Estimated by a model fitted to DFT

[ML-predicted HSE06] corundum (Al2O3), first-neighbour pair formed by Ga substituting for O and a single La atom replacing Al: binding energy (positive if they attract) (Ga_O(-1) + La_Al(0) → Ga_O–La_Al(-1)) = 0.72 eV
[estimated HSE06] 4H-SiC (P63mc), C on Si's site next to Sn on C's site (remark: shallow levels aren't counted): +2/+1 ionization level above the VBM = 0.38 eV
[ML-predicted HSE06] monoclinic HfO2, Sn on Hf's site next to interstitial Be (remark: shallow levels aren't counted): distance of the +2/0 level below the conduction band = 1.88 eV
[surrogate HSE06] zinc-blende GaAs, Sn_Ga-Y_Ga complex: binding energy in the neutral charge state = -0.01 eV
[surrogate HSE06] HfSiO4 (I41/amd), complex of Zr at a Si site and the Si vacancy: binding energy (positive if they attract) (Fermi level at the valence band's top) = 0.77 eV
[surrogate HSE06] α-quartz SiO2, Te at a site normally held by O directly beside Fe on the Si sublattice: binding energy of the pair in charge state +2 = 2.97 eV
[ML-predicted HSE06] diamond cubic Si (Fd-3m), Fe at an interstitial site and C at an interstitial site on neighbouring sites: binding energy with pair and constituents neutral = 1.5 eV
[ML-predicted HSE06] baddeleyite (ZrO2), Si at a site normally held by O as a nearest neighbour of a single K interstitial: energy gain upon Si_O(-2) + K_i(+1) → Si_O–K_i(-1) = 0.75 eV
[ML-HSE06] wurtzite GaN, In at a Ga site paired with W on the Ga site: binding energy (positive if they attract) (In_Ga(0) + W_Ga(0) → In_Ga–W_Ga(0)) = 0.05 eV
[ML-HSE06] β-Ga2O3 (C2/m), P on O's site next to Si on O's site: fixed-charge binding energy for P_O(+3) + Si_O(+4) → P_O–Si_O(+7) = -1.94 eV
[ML-HSE06] diamond, Cl_C-V_C complex (remark: shallow levels aren't counted): E(-1/-2) − E_VBM = 5.24 eV